# ML estimates for possibly hypothetical materials

Crystal	Space group	Theory	Result
Be3Ra2S9Zn2Zr	Cmmm, orthorhombic	ML-r2SCAN+rVV10	elastic shear modulus 32 GPa
Eu3Ni4Ga4	I-43m	ML-r2SCAN	estimated band gap 0.0 eV
Rb3Mg3Pb5Cl18F7	I4/mmm	ML-r2SCAN+rVV10	hole eff. mass 2.1 m_e
C12H14ClNO2S	P-1	ML-HSE06	ε∞ 2.8